crystal & symmetry & case & theory & remark & result \\
\hline
bilayer Au2S & - & - & ML-r2SCAN+rVV10 & this method failed a lab check & reversible work of separation per unit interface area 0.357 J m⁻² \\
PtAg2Pd & R-3m & - & ML-r2SCAN meta-GGA & - & ΔH$_{f}$ -0.03 eV atom⁻¹ \\
Y–Sr–O–N glass (27.2 at.% Y, 16.7 at.% Sr, 53.3 at.% O and 2.8 at.% N) & - & - & ML-r2SCAN with HSE06's shift & a learned potential made the glass; this method failed a lab check & estimated E$_{Tauc}$ 3.66 eV \\
TiN(100) (Fm-3m)/LiCl(100) (Fm-3m) interface & - & - & ML-r2SCAN+rVV10 with HSE06 band edges & this method failed a lab check & E$_{c}$ − E$_{F}$ at the interface 2.90 eV \\
amorphous Hf81Sr12Al7 oxynitride with 28% N & - & - & ML-r2SCAN+rVV10 & a learned potential made the glass & ρ 8.72 g/cc \\
tetragonal NbCu$_{2}$SmSr$_{2}$O$_{8}$ & P4/mmm, no. 123 & - & ML-r2SCAN meta-GGA & - & m$_{e}$* 0.92 m0 \\
monolayer WS2 on Bi(01-12) & - & - & ML-r2SCAN+rVV10 with HSE06 band edges & this method failed a lab check & E$_{c}$ − E$_{F}$ at the interface 0.52 eV \\
(001) tetragonal GaCrEr surface & P4/nmm, no. 129 & - & ML-r2SCAN meta-GGA & - & WF 2.97 eV \\
trigonal ScSrNaBr$_{6}$ & P-31c, no. 163 & - & ML-r2SCAN+rVV10 & - & ΔH$_{f}$ -2.05 eV atom⁻¹ \\
hexagonal Ru & P6$_{3}$/mmc, no. 194 & Zr as a dilute alloying solute & ML-r2SCAN meta-GGA & - & enthalpy of solution from the pure element -0.27 eV \\
AuSnS & C2/c & (100) surface & ML-r2SCAN meta-GGA & - & CO adsorption energy (r2SCAN) -0.21 eV \\
CaAuGa3 & I4mm & - & ML-r2SCAN meta-GGA & - & plasma frequency 6.14 eV \\